Machine-learning estimates, not calculations

## Aem2 Ta₃S₂(010) grown on Fd3̄m TiW(110) [bcc (110)]
surrogate r2SCAN+rVV10 results
work of separation: 2.46 J/m2

## film of Y(0001) on Sr-terminated SrHfO₃(101) (orthorhombic perovskite type)
surrogate r2SCAN+rVV10 results
remark: this method failed a lab check: a work of adhesion's change between two substrates
work of separation: 1.4 J/m2